Surrogate-model predictions

Q: What does estimated HSE06 give for Mg on the In sublattice next to Si substituting for O in bixbyite In2O3?
A: The pair binding energy at total charge +1 is 1.68 eV.

Q: What does ML-predicted HSE06 give for N on O's site next to interstitial C in rutile SnO2?
A: The fixed-charge binding energy for N_O(-1) + C_i(+2) → N_O–C_i(+1) is 2.62 eV.

Q: What does ML-predicted HSE06 give for an interstitial K atom next to F at an interstitial site in alpha-quartz SiO2 [P3221]?
A: The binding energy in the neutral charge state is 6.95 eV.

Task: estimate the estimated HSE06 result for the As_N-Hf_Ga pair in wurtzite GaN [P63mc].
Answer: binding energy (attraction positive) for As_N(+1) + Hf_Ga(+1) → As_N–Hf_Ga(+2) -0.53 eV

Task: estimate the ML-predicted HSE06 result for Ga on As's site next to interstitial Mn in zinc-blende GaAs [F-43m].
Answer: binding energy associated with Ga_As(-2) + Mn_i(+1) → Ga_As–Mn_i(-1) 1.37 eV

Task: estimate the ML-predicted HSE06 result for the nearest-neighbour configuration of the C-on-Mg substitution and the Ge_Mg substitutional defect in MgO [Fm-3m].
Answer: charge-neutral pair binding energy 2.33 eV

Task: estimate the estimated HSE06 result for Ba on Al's site next to Fe on Al's site in wurtzite AlN.
Answer: binding energy for Ba_Al(0) + Fe_Al(0) → Ba_Al–Fe_Al(0) 0.54 eV

Q: What does surrogate HSE06 give for the Ba_Hf-Co_i complex in monoclinic HfO2 [P21/c]?
A: The energy gain upon Ba_Hf(-1) + Co_i(+2) → Ba_Hf–Co_i(+1) is 1.65 eV.

Q: What does ML-HSE06 give for substitutional P on the O site with a single Se atom replacing O as its nearest neighbour in rutile GeO2?
A: The complex binding energy, P_O(+5) + Se_O(0) → P_O–Se_O(+5) is 1.28 eV.

Task: estimate the surrogate HSE06 result for a carbon atom occupying an arsenic site paired with magnesium on the aluminum site in B3 AlAs.
Answer: binding energy evaluated at mid-gap -0.25 eV

Task: estimate the surrogate HSE06 result for Fe on Ti's site next to interstitial H in anatase TiO2 [I41/amd].
Answer: binding energy (positive if they attract) (Fe_Ti(-2) + H_i(+1) → Fe_Ti–H_i(-1)) 0.39 eV

Task: estimate the surrogate HSE06 result for aluminum replacing an indium atom next to a copper interstitial in zinc-blende InP [F-43m].
Answer: neutral binding energy 0.06 eV

Task: estimate the ML-HSE06 result for F substituting for S next to Y substituting for W in bulk 2H-WS2.
Answer: binding energy associated with F_S(0) + Y_W(-1) → F_S–Y_W(-1) 2 eV

Q: What does ML-HSE06 give for a nearest-neighbor pair of zinc substituting for cerium and substitutional silicon on the oxygen sublattice in fluorite CeO2?
A: The binding energy in the neutral charge state is 5.27 eV.

Q: What does estimated HSE06 give for the first-neighbour pair formed by Cd at a site normally held by Ge and the Al-on-Ge substitution in germanium?
A: The complex binding energy, Al_Ge(-1) + Cd_Ge(-2) + 2 h⁺ → Al_Ge–Cd_Ge(-1) is -0.04 eV.

Q: What does surrogate HSE06 give for Ag replacing a Si atom paired with interstitial F in diamond cubic Si?
A: The binding energy evaluated at mid-gap is 0.89 eV.

Q: What does surrogate HSE06 give for potassium replacing a hafnium atom paired with sodium substituting for hafnium in Hf0.5Zr0.5O2 in hafnia's polar orthorhombic form, with Hf and Zr in alternate (001) planes?
A: The energy gain upon K_Hf(-1) + Na_Hf(-1) → K_Hf–Na_Hf(-2) is 1.27 eV.

Q: What does surrogate HSE06 give for an interstitial N atom paired with the Na_i defect at nearest-neighbour distance in tetragonal SrTiO3?
A: The binding energy (positive if they attract) (Fermi level at mid-gap) is 0.07 eV.

Task: estimate the ML-HSE06 result for an extra, interstitial O atom beside an extra, interstitial C atom in β-Si3N4 [P63/m].
Answer: binding energy of the neutral pair 3.26 eV

Q: What does ML-predicted HSE06 give for the Mo_i-O_i pair in bulk 2H-MoS2?
A: The binding energy (positive if they attract) (Mo_i(+2) + O_i(0) → Mo_i–O_i(+2)) is 0.3 eV.

Task: estimate the ML-HSE06 result for a nearest-neighbor pair of gallium on the oxygen site and an Ag_Be substitution in wurtzite BeO [P63mc].
Answer: charge-neutral pair binding energy 3.61 eV

Q: What does surrogate HSE06 give for the F_O-K_Zr pair in monoclinic ZrO2 [P21/c]?
A: The energy lowering upon pairing, F_O(+1) + K_Zr(-3) → F_O–K_Zr(-2) is 1.27 eV.

Q: What does surrogate HSE06 give for the C monovacancy as a nearest neighbour of the Fe_i defect in diamond?
A: The association energy for v_C(0) + Fe_i(+1) → v_C–Fe_i(+1) is 5.88 eV.

Task: estimate the ML-predicted HSE06 result for one Y atom in place of a host Ca atom and substitutional Si on the F site on neighbouring sites in cubic CaF2.
Answer: binding energy in the neutral charge state 5.03 eV

Q: What does ML-HSE06 give for substitutional As on the O sublattice paired with Mg replacing an Al atom in alpha-Al2O3 [R-3c]?
A: The binding energy in the neutral charge state is 2.6 eV.

Q: What does ML-predicted HSE06 give for the O_C-Ti_Si pair in zinc-blende SiC?
A: The binding energy of the +2 complex is 0.76 eV.

Q: What does ML-predicted HSE06 give for a nearest-neighbor pair of substitutional N on the Se sublattice and Li replacing a W atom in 2H-WSe2 [P63/mmc]?
A: The binding energy (attraction positive) for Li_W(-1) + N_Se(-1) → Li_W–N_Se(-2) is 0.05 eV.

Q: What does ML-HSE06 give for one Ga atom in place of a host La atom and an extra Fe atom between lattice sites on neighbouring sites in hexagonal La2O3?
A: The binding energy associated with Ga_La(0) + Fe_i(0) → Ga_La–Fe_i(0) is 0.76 eV.

Task: estimate the estimated HSE06 result for Si occupying one Zn site with interstitial Li as its nearest neighbour in wurtzite ZnO.
Answer: energy gain upon Si_Zn(+2) + Li_i(+1) → Si_Zn–Li_i(+3) -1.03 eV

Q: What does ML-HSE06 give for a complex of substitutional Be on the Ga sublattice and a La_Ga substitution in β-Ga2O3?
A: The charge-conserving binding energy for Be_Ga(0) + La_Ga(0) → Be_Ga–La_Ga(0) is 0.61 eV.

Task: estimate the ML-predicted HSE06 result for the Al_Si-O_i complex in SiGe, ordered as zinc blende (the real alloy is random).
Answer: defect-pair binding energy for Al_Si(-1) + O_i(0) → Al_Si–O_i(-1) 0.17 eV

Task: estimate the estimated HSE06 result for a H_i interstitial beside the O vacancy in sinoite (Si2N2O).
Answer: binding energy (positive if they attract) (between neutral defects) 1.76 eV